Estimated by a model fitted to DFT

compound & theory & remark & work of separation [J/m²] \\
\hline
Pm-3m HoHg(110) on R-3c NdAlO3(11-20) & ML-estimated r²SCAN+rVV10 & this method failed a lab check: work of separation & 1.9 \\
Fm-3m Au(110)/P3_121 GaAsO4(01-12) junction & ML-estimated r²SCAN+rVV10 & this method failed a lab check: work of separation & 0.8 \\
Pnma PdSi(111)/Pnma Pt2Ge3(100) junction & ML-estimated r²SCAN+rVV10 & - & 2.8 \\
P6_3/mmc Tc(10-10)/Pnma Sr2Sn(001) junction & ML-estimated r²SCAN+rVV10 & this method failed a lab check: work of separation & 2 \\
P-3m1 SnSe2(0001)/C2/c PrNbO4(22-1) junction & ML-estimated r²SCAN+rVV10 & - & 0.5 \\
P-3m1 Ho2O2Se(0001)/Cmcm InVO4(010) junction & ML-estimated r²SCAN+rVV10 & - & 1 \\
Pm-3m Ti3AlC(100)/Fd-3m PrMg2(110) junction & ML-estimated r²SCAN+rVV10 & - & 2.3 \\
I4/mmm TiGa3(112)/Im-3m Nb(110) junction & ML-estimated r²SCAN+rVV10 & - & 3.7 \\
P4_12_12 Ti5Si4(001)/Fm-3m Rb2S(111) junction & ML-estimated r²SCAN+rVV10 & this method failed a lab check: work of separation & 0.9 \\
Fm-3m Au(100) on Pm-3m NdCd(110) & ML-estimated r²SCAN+rVV10 & - & 2.9 \\
I4/mcm Pt3Ge(101)/P3_121 AlPO4(10-10) junction & ML-estimated r²SCAN+rVV10 & this method failed a lab check: work of separation & 0.7 \\
Amm2 BaTiO3(100)/P-4m2 Si3Ge(110) [diamond structure (100)] junction & ML-estimated r²SCAN+rVV10 & - & 1.9 \\
I4/mcm Zr2Ni(110) on Pnma Ni3B(010) & ML-estimated r²SCAN+rVV10 & - & 5.4 \\
P63/mmc WSe2(0001) on Pm-3m Ca3BiN(110) & ML-estimated r²SCAN+rVV10 & - & 0.6 \\
Fm-3m MgO(100)/Ibam Ba2ZnAs2(010) junction & ML-estimated r²SCAN+rVV10 & - & 0.5 \\
Fd-3m Ge(100)/I-42d ZnSiAs2(100) junction & ML-estimated r²SCAN+rVV10 & - & 1.5 \\